Estimated by a model fitted to DFT

orthorhombic ZrGeTe4(010) covered by orthorhombic V2MoO8(010) | ML-r2SCAN+rVV10 | work of separation W_sep 0.53 J m⁻²
MgCu2-type NdPt2(110) covered by L12 NbRh3(110) | ML-r2SCAN+rVV10 | work of separation W_sep 4.37 J m⁻²
hexagonal YCu5(10-10) covered by hexagonal C(0001) | ML-r2SCAN+rVV10 | work of separation W_sep 1.05 J m⁻²
I4/mcm Mo5Si3(110) on Pnma Co2Si(001) | ML-r2SCAN+rVV10 | work of separation W_sep 4.4 J m⁻²